cubic NbRuSb (110) covered by hexagonal Mg (101̄1) | ML-r2SCAN+rVV10 with HSE06 band edges (remark: this method failed a lab check) | electron barrier 0.30 eV
I4/mmm In(110) on C2/c CaAl4O7(100) | ML-r2SCAN+rVV10 with HSE06 band edges (remark: this method failed a lab check) | electron barrier 1.97 eV
Fm-3m Cu(100) on P21/m TiS3(001) | ML-r2SCAN+rVV10 with HSE06 band edges (remark: this method failed a lab check) | electron barrier 0.22 eV
eulytite-type Bi₄Ge₃O₁₂ (110) covered by hexagonal WB₂ (0001) | ML-r2SCAN+rVV10 with HSE06 band edges (remark: this method failed a lab check) | electron barrier 1.93 eV